* melt-quenched amorphous Zr0.49La0.44Ti0.07O1.78: ML-DFT (r2SCAN) (remark: a learned potential made the glass) static k value 24.4